Estimates for ideal, clean interfaces

1. Ta2Si(101) (I4/mcm) on TiGe2(111) (Fddd): ML-estimated r2SCAN+rVV10 work of separation per unit area 3.85 J m-2
2. P-3m1 Ag2F(10-10) on I4/mmm Gd2BiO2(001): ML-estimated r2SCAN+rVV10 work of separation per unit area 3.23 J m-2
3. Nb2B3(010) (Cmcm) on Ti2N(110) (P42/mnm): ML-estimated r2SCAN+rVV10 work of separation per unit area 3.94 J m-2
4. PdAs2(111) (Pa-3) on ZnTiO3(0001) (R-3): ML-estimated r2SCAN+rVV10 (remark: this method failed a lab check: work of separation) work of separation per unit area 1.04 J m-2